{"formula": "Al2Ca3Ir2", "sg": "Pbcm, orthorhombic", "case": "(130)-oriented surface", "xc": "ML-DFT-r2SCAN", "isotropic surface stress f (tensile positive) [N/m]": 0.9}
{"formula": "Nb2Se", "sg": "P4/nmm, tetragonal", "case": "(001)-oriented surface", "xc": "ML-r²SCAN+rVV10", "isotropic surface stress f (tensile positive) [N/m]": 0.2}
{"formula": "Ca3Rh4V", "sg": "Pmmn, orthorhombic", "case": "(001)-oriented surface", "xc": "ML-DFT-r2SCAN", "isotropic surface stress f (tensile positive) [N/m]": 1.2}
{"formula": "Cl4Y", "sg": "I4/m, tetragonal", "case": "(110)-oriented surface", "xc": "ML-DFT-r2SCAN", "isotropic surface stress f (tensile positive) [N/m]": 0.0}
{"formula": "B2GeO6Sn", "sg": "R-3, rhombohedral", "case": "(01-12)-oriented surface", "xc": "ML-r²SCAN+U", "isotropic surface stress f (tensile positive) [N/m]": 0.8}
{"formula": "Cd2S3Zn", "sg": "Cmc21, orthorhombic", "case": "(110)-oriented surface", "xc": "ML-r²SCAN+rVV10", "isotropic surface stress f (tensile positive) [N/m]": 0.1}
{"formula": "CsTe2Tm", "sg": "R-3m, rhombohedral", "case": "(0001)-oriented surface", "xc": "ML-DFT-r2SCAN", "isotropic surface stress f (tensile positive) [N/m]": 0.1}
{"formula": "CaLi2O7P2", "sg": "R32, rhombohedral", "case": "(10-11)-oriented surface", "xc": "ML-DFT-r2SCAN", "isotropic surface stress f (tensile positive) [N/m]": 0.0}